Rough figures, taken from calculations and perturbed at random

Q: What does approximate DFT-HSE06 give for a zinc substitutional on aluminum neighboring a hydrogen interstitial in corundum (Al2O3)?
A: The trap level Et − Ev (+1/0) is 0.8 eV.

Q: What does approximate DFT-HSE06 give for F on O's site next to Sn on Hf's site in monoclinic HfO2 (space group P21/c)?
A: The trap level Et − Ev (+1/-1) is 4.12 eV.

Q: What does approximate DFT-HSE06 give for Fe on Ga's site next to Ge on Ga's site in β-Ga2O3 (space group C2/m)?
A: The trap level Et − Ev (+2/+1) is 0.03 eV.

Q: What does approximate DFT-HSE06 give for a carbon substitutional on oxygen neighboring a nitrogen substitutional on oxygen in monoclinic ZrO2 (remark: a level of C_O–N_O may be missing)?
A: The trap level Et − Ev (+1/-3) is 3.53 eV.

Task: estimate the approximate DFT-HSE06 result for a hafnium substitutional on silicon neighboring a sulfur substitutional on oxygen in low quartz (SiO2) (remark: some electrons of Hf_Si–S_O(-2) may be the host's own; the host may rearrange around Hf_Si–S_O(-2)).
Answer: trap level Et − Ev (0/-2) 7.25 eV

Task: estimate the approximate DFT-HSE06 result for substitutional selenium neighboring substitutional tellurium in diamond cubic Si.
Answer: trap level Et − Ev (+2/+1) 0.61 eV

Task: estimate the approximate DFT-HSE06 result for a magnesium substitutional on boron neighboring an oxygen substitutional on nitrogen in hexagonal BN.
Answer: trap level Et − Ev (+1/0) 0.54 eV

Task: estimate the approximate DFT-HSE06 result for a carbon substitutional on oxygen neighboring a scandium substitutional on hafnium in ordered Hf0.5Zr0.5O2 (space group No. 7) (ordered alloy).
Answer: trap level Et − Ev (+2/+1) 3.21 eV

Q: What does approximate DFT-HSE06 give for a nitrogen substitutional on selenium neighboring a phosphorus substitutional on selenium in 2H-WSe2 (remark: N_Se–P_Se(-2) has its parts in two layers)?
A: The trap level Et − Ev (-1/-2) is 0 eV.

Q: What does approximate DFT-HSE06 give for a scandium substitutional on aluminum in 2H-AlN (remark: at or just beyond a band edge in HSE06)?
A: The trap level Et − Ev (0/-1) is 6.14 eV.